Estimates, from a fitted model

For each compound: ML-estimated volume per atom [Å³]; ML-estimated coefficient of linear thermal expansion [10⁻⁶/K]; ML-estimated total thermal conductivity [W/(m K)]
Na4Si5N8 | 11.26, 7.7, 10.3
Er3 Rh4 Sn13 (Pm-3n) | 22.0, 13.7, 10.6
As2 Ca1 Ga2 | 22.8, 12.4, 4.86